{"formula": "monoclinic Eu₂CaPtTe₆", "sg": "P2₁/c", "xc": "ML-r2SCAN", "bulk modulus [GPa]": 42}
{"formula": "tetragonal Sc₂ZrCu", "sg": "P4/mmm", "xc": "ML-r2SCAN", "room-temperature resistivity [μΩ cm]": 53}
{"formula": "amorphous Si₀.₆₇Mg₀.₃₃Ox", "xc": "an ML model of a learned potential", "dens. [g/cm3]": 2.4}
{"formula": "orthorhombic Cu₂CdGeO₂S₂", "sg": "Fmm2", "case": "As at the Ge position", "xc": "ML-HSE06", "remark": "further charges may be stable", "transition level ε(+1/0) measured from the VBM [eV]": 1.2}
{"formula": "tetragonal Be₂GeSiAs₄(211) surface", "sg": "I4̄", "xc": "ML-r2SCAN", "surface formation energy [J m⁻²]": 1.1}
{"formula": "orthorhombic Ca₃Ag₂Zn₂Ge₄(112) surface", "sg": "Immm", "xc": "ML-r2SCAN", "surface formation energy [J m⁻²]": 0.8}
{"formula": "monoclinic HfZrTa₂In₂N₈", "sg": "C2/m", "xc": "ML-r2SCAN", "direction-averaged phonon thermal conductivity of the isotopically pure crystal at room temperature from the Boltzmann transport equation with r2SCAN [W/m-K]": 8}
{"formula": "BaZnGaF7", "sg": "P-1", "xc": "ML-r2SCAN", "mh [m₀]": 10}
{"formula": "orthorhombic HfGeO₄ (hafnium germanate)", "sg": "Cmmm", "case": "vacancy on the Hf sublattice, at the chemical potential limit most favorable to the defect", "xc": "ML-r²SCAN with HSE06 band edges", "remark": "further charges may be stable", "formation energy (EF = Eg/2) [eV]": 5.1}
{"formula": "rhombohedral RbYS₂(0001)/cubic SrS(100) interface", "xc": "ML-r²SCAN+rVV10 with HSE06 band edges", "valence-band offset (RbYS₂ minus SrS) [eV]": 2.8}
{"formula": "orthorhombic CsS(011)/bcc W(111) junction, fit 3", "xc": "ML-r²SCAN+rVV10", "remark": "this method failed a lab check", "ideal work of separation (W_sep) [J m⁻²]": 1.9}
{"formula": "InGaAs (43.75% In)/MgSe interface, pseudomorphic on Zn₀.₆₂₅Cd₀.₃₇₅Se(001)", "xc": "ML-HSE06 + spin-orbit coupling", "remark": "this method failed a lab check", "conduction-band offset (MgSe minus In₀.₄₃₇₅Ga₀.₅₆₂₅As) [eV]": 0.9}
{"formula": "YAl8Zn18Co14", "sg": "P4/mmm", "xc": "ML-r2SCAN", "plasma frequency ωp [eV]": 2.9}
{"formula": "titanium containing dissolved ruthenium at 400 kelvin", "xc": "ML-r2SCAN", "ΔG_seg (bulk → GB) [eV]": -0.5}
{"formula": "SnS", "sg": "R3m", "case": "Sb on Sn's site", "xc": "ML-HSE06", "remark": "further charges may be stable", "transition level ε(+1/0) measured from the VBM [eV]": 0.5}
{"formula": "monoclinic GdSiTe₃", "sg": "C2/m", "xc": "ML-r²SCAN+rVV10", "ΔHf [eV per atom]": -0.8}